Surrogate-model predictions

We ran ML-HSE06 on B on Zr's site next to La on Si's site in ZrSiO4 (I41/amd) and found that its binding energy ((B_Zr-La_Si) (q = -1) from B_Zr (q = -1) + La_Si (q = 0), > 0 is attractive) is 1.91 eV.
When the complex formed by K at an interstitial site and Ag incorporated on the C sublattice (K_i–Ag_C) in 3C-SiC (F-43m) is calculated with ML-estimated HSE06, the binding energy ((Ag_C-K_i) (q = -1) from Ag_C (q = -2) + K_i (q = +1), > 0 is attractive) is 1.59 eV.
When the complex formed by Cl incorporated on the N sublattice and Cd incorporated on the Ga sublattice (Cl_N–Cd_Ga) in hexagonal GaN is calculated with ML-HSE06, the binding energy (Fermi energy at mid-gap, > 0 is attractive) is 1.36 eV.
We ran ML-HSE06 on the complex formed by Ga incorporated on the Si sublattice and Ca incorporated on the Si sublattice (Ga_Si–Ca_Si) in low quartz (SiO2) and found that its binding energy (Fermi energy at the valence band edge, > 0 is attractive) is 1.39 eV.
We ran surrogate HSE06 on the complex formed by Hf incorporated on the W sublattice and Al incorporated on the W sublattice (Hf_W–Al_W) in 2H-WS2 (P63/mmc) and found that its binding energy (neutral pair from neutral constituents, > 0 is attractive) is 0.25 eV.
When the complex formed by the Hf self-interstitial and Lu incorporated on the Hf sublattice (Hf_i–Lu_Hf) in ordered Hf0.5Zr0.5O2 (Pc) (ordered alloy structure) is calculated with ML-predicted HSE06, the binding energy ((Lu_Hf-Hf_i) (q = -2) from Lu_Hf (q = -1) + Hf_i (q = -1), > 0 is attractive) is 0.17 eV.
We ran ML-predicted HSE06 on Ca on Zn's site next to interstitial H in wurtzite ZnO (P63mc) and found that its binding energy (Fermi energy at the valence band edge, > 0 is attractive) is 0.23 eV.
When the complex formed by Mn at an interstitial site and Mn at an interstitial site (Mn_i–Mn_i) in cubic Sc2O3 is calculated with estimated HSE06, the binding energy (Fermi energy at mid-gap, > 0 is attractive) is 0.71 eV.
We ran ML-predicted HSE06 on Hf on Ga's site next to interstitial Li in zinc-blende GaAs (F-43m) and found that its binding energy ((Hf_Ga-Li_i) (q = 0) from Hf_Ga (q = +1) + Li_i (q = +1) + 2 e⁻, > 0 is attractive) is -0.01 eV.
When Br on O's site next to interstitial F in monoclinic HfO2 (P21/c) is calculated with ML-HSE06, the binding energy ((Br_O-F_i) (q = -2) from Br_O (q = -1) + F_i (q = -1), > 0 is attractive) is 0.54 eV.
We ran ML-HSE06 on the complex formed by Co at an interstitial site and substitutional Mg (Co_i–Mg_Ge) in Ge-I and found that its binding energy (neutral pair from neutral constituents, > 0 is attractive) is 1.57 eV.
When the complex formed by Zr incorporated on the Ti sublattice and La incorporated on the Sr sublattice (Zr_Ti–La_Sr) in tetragonal SrTiO3 (I4/mcm) is calculated with surrogate HSE06, the binding energy (Fermi energy at the conduction band edge, > 0 is attractive) is -0.19 eV.
We ran ML-HSE06 on the complex formed by Y incorporated on the B sublattice and Be incorporated on the B sublattice (Y_B–Be_B) in h-BN (P63/mmc) and found that its binding energy ((Be_B-Y_B) (q = 0) from Be_B (q = -1) + Y_B (q = +1), > 0 is attractive) is 1.55 eV.
When the complex formed by Zr incorporated on the Al sublattice and Sn incorporated on the Al sublattice (Zr_Al–Sn_Al) in w-AlN is calculated with estimated HSE06, the binding energy ((Sn_Al-Zr_Al) (q = +2) from Sn_Al (q = +1) + Zr_Al (q = +1), > 0 is attractive) is -0.55 eV.
When the complex formed by Na incorporated on the Si sublattice and Na incorporated on the Hf sublattice (Na_Si–Na_Hf) in zircon-type HfSiO4 is calculated with ML-predicted HSE06, the binding energy ((Na_Hf-Na_Si) (q = -1) from Na_Hf (q = -1) + Na_Si (q = 0), > 0 is attractive) is 2.14 eV.
When Nb on La's site next to S on O's site in rhombohedral LaAlO3 (R-3c) is calculated with ML-HSE06, the binding energy ((Nb_La-S_O) (q = -1) from Nb_La (q = -1) + S_O (q = 0), > 0 is attractive) is 0.8 eV.